Values estimated by a neural network for known or invented materials (not calculations)

When diamond(110) covered by Nb3Ga2 is calculated with ML-r²SCAN, the interfacial energy per unit area (γ_int) is 4.08 J/m².

We ran ML-HSE on CsScO(CN2) (P4/nmm) and found that its predicted E_gap is 3.79 eV.

We ran ML-r²SCAN on InAlP2(001) covered by RhBi and found that its interfacial energy per unit area (γ_int) is 0.47 J/m².

We ran ML-r²SCAN on amorphous W83B8Si9 (remark: a learned potential made the glass; the modulus is about 15% above a fully relaxed glass's) and found that its Young modulus is 237 GPa.

When the TaN(110)/monolayer MoSSe (S side down) contact is calculated with ML-r2SCAN+rVV10 with HSE06 band edges (remark: this method failed a lab check), the ΦBn is 0.52 eV.

When tetragonal BaTe3(001) grown on tetragonal Sr3Ti2O7(001) is calculated with ML-r2SCAN+rVV10 with HSE06 band edges, the band offset VBM(BaTe3) − VBM(Sr3Ti2O7) is -0.57 eV.

When the TaSe2/monolayer TiS3 contact is calculated with ML-r2SCAN+rVV10 with HSE06 band edges (remark: this method failed a lab check), the ΦBn is 0.79 eV.

When the (210) surface of Co3Fe3Ti3Hf2Dy (F-43m) is calculated with ML-r²SCAN, the work function Φ is 3.57 eV.

We ran ML-r²SCAN on the (310) surface of MoNi7 (Im-3m) and found that its specific surface energy is 2.53 J/m².

When Cu23Lu6 (Fm-3m) is calculated with ML-r²SCAN, the incompressibility is 117 GPa.

When CeP2O7 (P21) is calculated with ML-r²SCAN, the formation energy per atom is -2.80 eV atom⁻¹.

When amorphous calcium-zirconium-carbon alloy (64 at.% Ca, 22 at.% Zr and 14 at.% C, ρ = 2.502 g/cm³) is calculated with ML-r2SCAN+rVV10 (remark: a learned potential made the glass), the Young modulus is 36.2 GPa.